Predictions of a model fitted to DFT for known or invented materials (not calculations)

orthorhombic LaP$_{3}$O$_{9}$ (C222$_{1}$) by ML-r²SCAN -> α$_{e}$ 15.3